# ML estimates for real and hypothetical materials (not first-principles results)

[ML-r2SCAN+rVV10] C₁₄H₁₇Ti₃Te₅ (P1̄, triclinic): formation energy = -0.18 eV/atom
[ML-DFT-HSE06] ZnCo₂H₆ (P4₂/mnm, tetragonal): formation energy = 0.04 eV/atom